Machine-learning estimates, not calculations

Crystal & Space group & System & Theory & Result \\
\hline
β-Si$_3$N$_4$ & - & (Si$_\text{N}$–Be$_\text{Si}$) defect complex & estimated HSE06 & E$_{bind}$ (Be$_\text{Si}$[0] + Si$_\text{N}$[2+] → (Be$_\text{Si}$-Si$_\text{N}$)[2+], isolated defects minus complex) 6.19 eV \\
Si2N2O & Cmc21 & B on Si's site next to La on Si's site & surrogate HSE06 & E$_{bind}$ (B$_\text{Si}$[-] + La$_\text{Si}$[0] → (B$_\text{Si}$-La$_\text{Si}$)[-], isolated defects minus complex) 1.07 eV \\
2H-WSe$_2$ & - & (Nb$_\text{W}$–Ga$_\text{W}$) defect complex & surrogate HSE06 & E$_{bind}$ (Ga$_\text{W}$[+] + Nb$_\text{W}$[-] → (Ga$_\text{W}$-Nb$_\text{W}$)[0], isolated defects minus complex) 0.5 eV \\
Si & - & (Mn$_\text{i}$–Cu$_\text{i}$) defect complex & ML-estimated HSE06 & E$_{bind}$ (Cu$_\text{i}$[+] + Mn$_\text{i}$[+] → (Cu$_\text{i}$-Mn$_\text{i}$)[2+], isolated defects minus complex) 0.1 eV \\
cubic Y$_2$O$_3$ & - & (Cl$_\text{i}$–Zn$_\text{Y}$) defect complex & estimated HSE06 & E$_{bind}$ (Zn$_\text{Y}$[-] + Cl$_\text{i}$[-] → (Zn$_\text{Y}$-Cl$_\text{i}$)[2-], isolated defects minus complex) 0.35 eV \\
ZnO & - & (Na$_\text{i}$–Ta$_\text{Zn}$) defect complex & ML-HSE06 & E$_{bind}$ (Ta$_\text{Zn}$[+] + Na$_\text{i}$[+] + e⁻ → (Ta$_\text{Zn}$-Na$_\text{i}$)[+], isolated defects minus complex) -0.43 eV \\
GaAs & - & (K$_\text{i}$–Cl$_\text{i}$) defect complex & surrogate HSE06 & E$_{bind}$ (Cl$_\text{i}$[-] + K$_\text{i}$[+] → (Cl$_\text{i}$-K$_\text{i}$)[0], isolated defects minus complex) 0.57 eV \\
Ge & - & (V$_\text{Ge}$–Bi$_\text{Ge}$) defect complex & ML-estimated HSE06 & E$_{bind}$ (Bi$_\text{Ge}$[+] + V$_\text{Ge}$[-] → (Bi$_\text{Ge}$-V$_\text{Ge}$)[0], isolated defects minus complex) 1.33 eV \\